| Formula | Symmetry | Theory | Remark | Result |
|---|---|---|---|---|
| amorphous (Ga$_{2}$O$_{3}$)$_{0.303}$(TiO$_{2}$)$_{0.455}$(SiO$_{2}$)$_{0.166}$(Y$_{2}$O$_{3}$)$_{0.076}$ | - | ML-r²SCAN+rVV10 | a learned potential made the glass | Young's modulus 106 GPa |
| Ga$_{4}$Ho$_{3}$Ge$_{2}$ | Pm$\bar{3}$m, cubic | ML-DFT-r2SCAN | - | resistivity at 300 K 39 μΩ cm |